These calculated values have been blurred a little, so none is exact

hafnium oxide (P2₁/c), yttrium–vacancy pair moving on the hafnium sublattice, monoclinic, charge state -5 by approximate HSE06 hybrid DFT (remark: The guest and the vacancy have formal charges of one sign, so they may repel, and be kept together only by the definition) => [0 0 1] migration barrier 2.71 eV